# Predictions of a model fitted to DFT for materials that may not exist

We ran ML-r2SCAN on NbAl3 on ZnS (001) and found that its interface energy E_int is 0.9 J m-2.

When N on S's site in CuGaSeS in C2/c (in the growth that favours it most) is calculated with ML-r2SCAN with HSE06 band edges (remark: further charges may be stable), the midgap formation energy is 1.7 eV.

When the largely disordered WZr/HfO2 interface, with 7 interfacial O atoms per nm² is calculated with ML-r2SCAN (remark: a learned potential made the glass; this method failed a lab check), the effective work function of the metal on the dielectric is 3.6 eV.

We ran ML-HSE06 + spin-orbit coupling on In0.5Al0.5As0.5P0.5/InGaAs (In fraction 0.6875) (substrate: InP(001)) (remark: this method failed a lab check) and found that its hole barrier from In0.5Al0.5As0.5P0.5 into In0.6875Ga0.3125As is -0.4 eV.

We ran ML-r2SCAN on trigonal CuGeNd(10-11) in P-3 and found that its surface formation energy is 1.2 J m-2.

When double perovskite Ba2CaO6Te(111) is calculated with ML-r2SCAN+U, the ionisation energy is 3.4 eV.

When tetragonal HoKO8W2 in P-4m2 is calculated with ML-r2SCAN, the formation energy per atom is -2.8 eV per atom.

When Ac2PuO5 in Pbcn is calculated with ML-r2SCAN+rVV10, the modulus of rigidity is 48 GPa.

We ran ML-r2SCAN+rVV10 on a dilute Rh solute in P in Cmce and found that its solution energy relative to the elemental solute is 0.2 eV.

When a Cr(Hf) center in orthorhombic F5HfRb in Cmce is calculated with ML-DD-RSH-CAM (remark: further charges may be stable), the ε(0/-) − Ev is 5.0 eV.

We ran ML-r2SCAN with hybrid band edges on amorphous B0.8Hf0.2O1.6 on InGaAs2 (remark: a learned potential made the glass; this method failed a lab check) and found that its conduction band offset (barrier for electrons) is 4.4 eV.

We ran ML-r2SCAN on SrBi2Sb2O9 in I4/mmm and found that its effective hole mass is 2.5 m0.

When a-W0.75Bi0.25O2.62 is calculated with ML-r2SCAN+rVV10 (remark: a learned potential made the glass), the density ρ is 6.3 g/cm^3.

We ran ML-r2SCAN+rVV10 with HSE06 band edges on the Fe (110) [Im-3m]/GeS2 (001) [P2_1/c] contact (remark: this method failed a lab check) and found that its n-SBH is 1.7 eV.

When a-S0.69Ge0.2Sb0.11 is calculated with ML-r2SCAN+D3 (remark: a learned potential made the glass), the E_form is -0.2 eV per atom.

We ran ML-r2SCAN on amorphous hafnium zirconium aluminum silicon oxynitride (Zr/(Hf+Zr+Al+Si) = 0.29, Al/(Hf+Zr+Al+Si) = 0.2, Si/(Hf+Zr+Al+Si) = 0.16, N/(N+O) = 0.45) (remark: a learned potential made the glass) and found that its DC dielectric constant is 20.